crystal	symmetry	method	formation energy per atom [eV per atom]
C₄H₄IKO₅	P2₁/c	ML-r²SCAN+rVV10	-0.84
KMgGa2H9	Pc	ML-r2SCAN	-0.13